ML-r²SCAN gives amorphous Si32B11C57 (at.%, 2.035 g/cm3) (remark: a learned potential made the glass) a total dielectric constant (electronic + ionic) of 10.8.
ML-HSE predicts that the (100) surface of SiCO4 (space group I-4m2) (from the bulk band edges) has an ionization potential of 10.19 eV.
ML-r²SCAN predicts that Zn7Ga3 (space group P-1) has a predicted Eg of 0.00 eV.
ML-r2SCAN+rVV10 predicts that amorphous 75SiO2·13.8La2O3·11.2Nb2O5 (remark: a learned potential made the glass) has a density ρ of 3.71 g/cm3.
ML-HSE gives CaTeO4 (calcium tellurate) (space group P21/c) (remark: without LO-TO splitting) a highest Γ-point phonon frequency of 818 cm-1.
ML-r2SCAN+U and HSE06 gives Bi2MnBO6 (space group P1) a total (electronic + ionic) dielectric constant of 30.3.
ML-HSE predicts that CaCoO2 (space group R-3m) has an electronic part of the relative permittivity (εel) of 4.12.
ML-r2SCANh gives Na4Mg4NO7 (space group P21/c) (remark: without LO-TO splitting) a highest Γ-point phonon frequency of 953 cm-1.